Estimates, from a fitted model

For each compound: ML-estimated rigidity [GPa]; ML-estimated highest zone-centre phonon frequency [cm⁻¹]; ML-estimated atomic volume [Å³]; ML-estimated bulk modulus [gigapascals]; ML-estimated Debye θ [K]
RbKS, 9.0, 175, 34.2, 20.4, 201
Ti0.67Sn1.33CuS4, 27.1, 370, 20.1, 56, 276
Dy1 In2 Se1, 25.6, 167, 24.9, 60, 199
Ba0.12Pb0.88Se, 25.4, 74.9, 29.5, 49.6, 174
Fe3 Se1, 36.2, 307, 13.61, 100, 278
LaAl0.17Ni4.83, 61, 305, 14.40, 137, 369
Ce1 N3 O4, 15.4, 1707, 13.40, 41.3, 278
SrPr2Al2O7, 106, 734, 11.83, 165, 570